Machine-learning estimates, not calculations

At the estimated r2SCAN+rVV10 level, Fm-3m NdSb (100) on a P6_3/mmc MoS2 (0001) substrate (remark: this method failed a lab check: work of separation) shows an ideal work of separation of 0.43 J/m².
According to estimated r2SCAN+rVV10, Pm-3n V3Ge (110) on a Fd-3m Si (110) substrate (remark: this method failed a lab check: work of separation) has an ideal work of separation of 4.93 J/m².